formula  space group  system  functional  result
AsSbO5  No. 15  300 K  ML-r2SCAN  isotopically pure lattice thermal conductivity 8 W/(m·K)
(100)-oriented YSm3O6 surface  No. 2  -  ML-r2SCAN  specific surface energy 1.2 J/m^2